Machine-learning estimates, not calculations

[ML-predicted r2SCAN+rVV10] magnesium dititanate (001) with a Ti3Ge(101) overlayer (remark: this method failed a lab check: work of separation): work of separation = 2.88 J/m²